Output of a DFT surrogate for known or invented materials (not calculations):

Within ML-r2SCAN, Ge7InMg2 [Cmmm] is found to have an unscreened free-electron (Drude) plasma energy of 4.06 eV.